BaSrY2S5 in Pnma; ML-r2SCAN meta-GGA; shear elastic modulus: 33.0 GPa
matlockite-type TbOCl, interstitial terbium (Tb(i)), under the most favorable growth conditions for the defect; ML-r2SCAN with HSE06 band edges (remark: further charges may be stable); midgap formation energy: 3.34 eV